* Cu₂CdHfS₄ in P4̄2m: ML-r2SCAN meta-GGA B_0 56 GPa
* Na₂LiBi₉Cl₆O₁₂ in Amm2: ML-r2SCAN meta-GGA B_0 49.5 GPa
* Li₃Ti₉Mn₈Au₄ in P6₃/mmc: ML-DFT (PBEsol) B_0 148 GPa
* La₂Zn₃Hg₃O₉ in Imm2: ML-r2SCAN meta-GGA B_0 106 GPa
* Ti₃Se₂V₄S₆ in P4₂/nnm: ML-r2SCAN meta-GGA B_0 68 GPa
* CaNbV₅B₈ in R3m: ML-r2SCAN meta-GGA B_0 217 GPa
* TlBiF₆ in R3̄: ML-r2SCAN meta-GGA B_0 13.2 GPa
* Sr2SnS4 in Ama2: ML-r2SCAN+rVV10 B_0 38.0 GPa